Estimated by a model fitted to DFT

We ran estimated r²SCAN+rVV10 on the VN (100) [Fm3̄m]/InSe (0001) [R3m] interface (remark: this method failed a lab check: work of separation) and found that its ideal work of separation is 0.45 J/m2.